A machine-learned model estimated all of the following values to approximate the stated functional; they are not calculations or measurements. Some random noise has been added.

The table lists the ML-HSE06 defect-pair binding energy for Co at an interstitial site directly beside a single Sc interstitial in zinc-blende ZnSe (remark: all defects neutral) as 2.1 eV.
ML-HSE06 predicts the binding energy (energy released when two neutral defects form a neutral pair) for a single O vacancy as a nearest neighbour of the Nb-on-Al substitution in LaAlO3 to be about 0.4 eV.
When a single Ag interstitial immediately neighbouring a single Br atom replacing N in Si3N4 (remark: all defects neutral) is treated with ML-HSE06, the defect-defect binding energy is about 0.0 eV.
In ML-HSE06, the neutral binding energy (referenced to the two isolated neutral defects, positive if pairing is favoured) associated with a defect pair in rutile TiO2 with Bi on the O sublattice next to S at a site normally held by O is about 2.22 eV.
Property: pair binding energy (energy of the isolated neutral defects minus that of the neutral pair); system: an extra Au atom between lattice sites with Pd occupying one W site as its nearest neighbour in bulk 2H-WS2; ML-HSE06 value: 1.5 eV.
Within ML-HSE06, the association energy (energy released on pairing, with all species neutral) for an extra B atom between lattice sites as a nearest neighbour of Sc substituting for Zn in InGaZnO4 (P2/m) comes to about -0.8 eV.
ML-HSE06 predicts the binding energy for Bi at a site normally held by C next to one Au atom in an interstitial position in 4H-SiC (remark: all defects neutral) to be 1.8 eV.
Evaluating the defect-defect binding energy for interstitial Zr as a nearest neighbour of one Sc atom in an interstitial position in GaN (remark: all defects neutral) with ML-HSE06 gives 0.9 eV.
ML-HSE06 predicts the pair binding energy for the As-on-Te substitution and one S atom in an interstitial position side by side in zinc-blende CdTe (remark: all defects neutral) to be 0.9 eV.
We consider a defect pair in zinc-blende CdTe with a vacancy on the Te sublattice next to an extra Cr atom between lattice sites, for which the ML-HSE06 defect binding energy (pair and separate parts all uncharged, positive means bound) is 0.56 eV.
